tetragonal LuVO2 [P4_2/mmc, No. 131] by ML-r2SCAN meta-GGA -> predicted band gap 0.00 eV
rhombohedral NiCoMn3O8 [R-3m, No. 166] by ML-r2SCAN+U -> predicted band gap 1.36 eV
YRh4AuGa2 [P4/mmm] by ML-r2SCAN meta-GGA -> predicted band gap 0.00 eV
hexagonal Nb5S8 [P6_3/mmc, No. 194] by ML-r2SCAN meta-GGA -> predicted band gap 0.00 eV
Rb2TlMnCl6 [Fm-3m] by ML-r2SCAN+U+rVV10 -> predicted band gap 0.00 eV
monoclinic LiBaPuO5 [C2/c, No. 15] by ML-r2SCAN+U -> predicted band gap 1.93 eV
trigonal LuCu2ScO4 [P-3m1, No. 164] by ML-r2SCAN+U -> predicted band gap 2.93 eV
Gd2SiO4Te [Pbcm] by ML-r2SCAN meta-GGA -> predicted band gap 1.97 eV
orthorhombic TiW2O6 [Pmn2_1, No. 31] by ML-r2SCAN+U -> predicted band gap 0.60 eV
orthorhombic Mn5Rh6In [Immm, No. 71] by ML-r2SCAN meta-GGA -> predicted band gap 0.00 eV
MgCu2In4 [C2/m] by ML-r2SCAN meta-GGA -> predicted band gap 0.00 eV
rhombohedral Bi4Ge3Se6S6 [R3c, No. 161] by ML-r2SCAN meta-GGA -> predicted band gap 1.64 eV
orthorhombic Ta7C2Ge3 [Cmmm, No. 65] by ML-r2SCAN meta-GGA -> predicted band gap 0.00 eV
rhombohedral Ca6Sc7In2 [R3m, No. 160] by ML-r2SCAN meta-GGA -> predicted band gap 0.00 eV
Nb2VSe6 [C2/m] by ML-r2SCAN meta-GGA -> predicted band gap 0.00 eV
rhombohedral Ti4CuN2 [R-3m, No. 166] by ML-r2SCAN meta-GGA -> predicted band gap 0.00 eV